Estimates, from a fitted model

compound | ML-estimated forbidden gap [electron volts]
Sr2Ni0.72Zn0.28TeO6 | 3.8
Ca0.91Sn0.09Se | 3.2
Mg2Sn0.05Si0.95 | 0.76
Ag2S0.92Se0.08 (P-3m1, no. 164) | 1.1
CuAg2O2 | 1.0
MnMo3Se4 | 1.0
Tl2Te2.6S0.4 | 0.65
Ge0.3Si0.7O2 | 7.3
Al6Cd3Ge2Se4S12 | 3.2
Ce2SiSe5 | 2.0
Na2MgGe3Se8 | 2.3
MoSe1.89Te0.11 | 1.4
Eu3IrO7 | 1.1
cadmium selenate | 4.1
NaSrP3O9 | 7.6
CaCr0.08SrW0.92ZnO6 | 3.2